C2CdGaHf4 in No. 187 by ML-PBEsol => formation energy -0.70 eV per atom
Ti3SiO6 in P1 by ML-r2SCAN+U => formation energy -3.03 eV per atom
GdHg2 in No. 191 by ML-r2SCAN => formation energy -0.50 eV per atom
CuGa4Pd3 in No. 146 by ML-r2SCAN+rVV10 => formation energy -0.51 eV per atom
Rh6SbSrY3 in No. 187 by ML-r2SCAN => formation energy -0.76 eV per atom
O4SbSc in No. 47 by ML-r2SCAN => formation energy -2.52 eV per atom
Ca3Ge8NaP8 in No. 166 by ML-r2SCAN => formation energy -0.47 eV per atom
AlLiO4Si in No. 13 by ML-r2SCAN => formation energy -2.99 eV per atom
Ti8Cu3Ge in P4/mmm by ML-r2SCAN => formation energy -0.20 eV per atom
B13C2 in R-3m by ML-r2SCAN => formation energy -0.03 eV per atom
B2GeIn2Y5Zr36 in No. 140 by ML-r2SCAN => formation energy -0.12 eV per atom
AlBCaS4 in No. 40 by ML-r2SCAN => formation energy -1.32 eV per atom